* Sr$_2$AlSbO$_6$ (space group Fm$\bar{3}$m), (111) surface: ML-r²SCAN predicted forbidden gap width at the crystal surface 2.30 eV
* cobalt scandium bromide CoSc$_7$Br$_{12}$ (space group R$\bar{3}$), (11$\bar{2}$0) surface: ML-r²SCAN predicted forbidden gap width at the crystal surface 0.21 eV